Compound	Symmetry	System	Theory	Result
C7H8N2OS2	P-1, #2	paired S-on-C and C-on-S antisites, charge: 0	ML-r2SCAN	formation energy of a close antisite pair 1.10 eV
Na3Fe3Te2O12 garnet	-	-	ML-r2SCANh	optical permittivity ε_opt 3.48
columbium	-	dilute Ba dopant	ML-r2SCAN	E_sol relative to the pure solute element 4.03 eV
Mg6CoN5	Amm2, #38	-	ML-HSE06	optical permittivity ε_opt 5.54